{"compound": "a-Nb0.9Mg0.1Se1.43N0.61 on top of GaN", "method": "ML-r2SCAN with hybrid band edges", "remark": "a learned potential made the glass; this method failed a lab check", "conduction band offset (CBO, the insulator relative to the semiconductor) [eV]": 0.58}
{"compound": "TaCrIn2B6", "space_group": "Cmcm", "method": "ML-r2SCAN", "estimated E_gap [eV]": 0.00}
{"compound": "single-layer HfS2 supported on Tl(0001)", "method": "ML-r2SCAN+rVV10", "energy per unit area to separate the interface into unrelaxed slabs [J/m2]": 0.56}
{"compound": "CeBr(02-21) slab", "space_group": "R-3m", "method": "ML-r2SCAN", "r2SCAN E_ad(CO) [eV]": -1.65}